compound, symmetry, theory, static dielectric constant ε_0
ZnGaAlTiN4, "Pc, no. 7", ML-DFT (r2SCAN), 11.5